Calculated results with some random noise added

According to approximate HSE06, the Al_Hf-F_i associate in monoclinic HfO2 (remark: Al_Hf–F_i(0) can rearrange into a lower defect; Al_Hf–F_i can rearrange into a lower defect) has a transition level above valence band (0/-2) of 1.93 eV.